ML estimates for materials that may not exist

| Formula | Symmetry | Case | Theory | Remark | Result |
|---|---|---|---|---|---|
| NbCrN–O-terminated diamond(100) interface | - | - | ML-r2SCAN with HSE06 band edges | this method failed a lab check | electron Schottky barrier 3.31 eV |
| AgPbPuO5 | C2/c | (010) face, from the bulk band edges | ML-DFT-HSE06 | - | E_vac − E_VBM 6.32 eV |
| R-3m RbTmS2(0001) on Ibam Ba2ZnAs2(010) | - | - | ML-r2SCAN+rVV10 | this method failed a lab check | separation work 0.28 J m-2 |
| GaAs1−xSbx (x = 0.75)–InxAl1−xAs (x = 0.4375) heterointerface, (001) orientation, at the in-plane lattice constant of InP | - | - | ML-HSE06+SOC | this method failed a lab check | CBO (In0.4375Al0.5625As relative to GaAs0.25Sb0.75) -0.06 eV |
| SrLuCuSe2S | Cmcm | V_{Sr}⁰, Sr-rich regime | ML-r2SCAN+rVV10 | - | ΔEf 5.56 eV |
| non-crystalline Co41Fe27B32 | - | - | ML-DFT-r2SCAN | a learned potential made the glass; the modulus is about 15% above a fully relaxed glass's | E 209 GPa |
| HgCd2Te3 | Cc | Hg_{Cd}, under the most favorable growth conditions for the defect | ML-r2SCAN+rVV10 with HSE06 band edges | further charges may be stable | midgap formation energy 0.04 eV |
| TiC(100) [Fm-3m]/Sr4As2O(001) [I4/mmm] interface | - | - | ML-r2SCAN+rVV10 | this method failed a lab check | separation work 0.85 J m-2 |
| IrSb2O5 | P21/c | (100) surface | ML-DFT-r2SCAN | - | WF 4.57 eV |
| CaLa2Cu2Al7 | R-3m | - | ML-DFT-r2SCAN | - | enthalpy of formation -0.44 eV atom⁻¹ |
| ScTi2TaN4 | P2/m | Ta migration by the interstitial mechanism, path: the easiest | ML-r2SCAN on a learned potential's paths | - | migration barrier 1.06 eV |
| 44BaO–41HfO2–15WO3 glass (mol%) | - | - | ML-DFT-r2SCAN | a learned potential made the glass | static relative permittivity 13.8 |
| 71.9HfO2–24SiO2–4.2La2O3 glass (mol%) | - | - | ML-r2SCAN+rVV10 | a learned potential made the glass | E 119 GPa |
| β-(AlxGa1−x)2O3 (x = 0.625)–β-Al0.5In0.25Ga1.25O3 heterointerface, (−201) orientation, at the in-plane lattice constant of β-Al1.5Ga0.5O3 | - | - | an ML model of a dielectric-dependent hybrid+SOC | this method failed a lab check | CBO (β-Al0.5In0.25Ga1.25O3 relative to β-Al1.25Ga0.75O3) -0.92 eV |
| Ti51Si40B9 glass | - | - | ML-DFT-r2SCAN | a learned potential made the glass | density (d) 4.25 g/cm3 |
| KBaSr2NbSe8 | P1 | - | ML-DFT-HSE06 | - | estimated electronic band gap 1.55 eV |
| Sc6Fe3Sn4Ge2 | R-3m | - | ML-DFT-r2SCAN | - | intraband plasma frequency 1.71 eV |
| Si1−xGex (x = 0.28125)–InP heterointerface, (001) orientation, at the in-plane lattice constant of Si0.9375Sn0.0625 | - | - | ML-HSE06+SOC | this method failed a lab check | VBO (Si0.71875Ge0.28125 relative to InP) 0.08 eV |
| U2CoSn3GePd3 | I4mm | - | ML-DFT-r2SCAN | - | bulk modulus K 106 GPa |
| AgZnGa3 | Cmcm | (113) face | ML-DFT-r2SCAN | - | WF 4.26 eV |
| amorphous SiO2–HfO2 dielectric stack incorporating a layer of Cs–Zr–O with cation fractions of 50% Cs and 50% Zr | - | - | ML-DFT-r2SCAN | a learned potential made the glass; this method failed a lab check; the HfO2 is largely crystalline | threshold voltage shift -1.140 V |
| Ge(PO4)H | Pnma | - | ML-DFT-r2SCAN | - | static dielectric constant κ 8.7 |
| strontium nitrate (Sr(NO3)2) | Pa-3 | (110) face, from the bulk band edges | ML-DFT-r2SCAN | - | E_vac − E_VBM 8.20 eV |
| N12H24AgI3S6 | C2/m | - | ML-r2SCAN+rVV10 | - | effective hole mass 4.0 m_e |